Estimated by a model fitted to DFT

estimated r²SCAN+rVV10 predicts that a film of SrHfO3(001) on AlInP2(112) [zincblende (110)] has a work of separation per unit area of 1.62 J/m2.